Output of a DFT surrogate for known or invented materials (not first-principles results):

compound; symmetry; theory; ε″ (interband, 3 eV)
Zn2Co3Rh3; Pmmm; ML-r2SCAN; 14.0
BaGaTi2; P4/nmm; ML-r2SCAN; 11.4